# Machine-learning estimates for known or invented materials (not first-principles results)

Crystal; Symmetry; System; Theory; Ionization energy [eV]
CeTiV₂O₆(111) surface; P1, No. 1; from the bulk band edges; ML-r2SCAN; 3.45
CaWO₄(112) surface; I4₁/a, No. 88; from the bulk band edges; ML-r2SCAN; 7.99
Ti6NbVN2O14; P-3; (31-40) surface, from the bulk band edges; ML-r2SCAN; 6.96
Cu2CdSiSe4; Pmn21; (010) surface, from the bulk band edges; ML-r2SCAN+rVV10; 5.08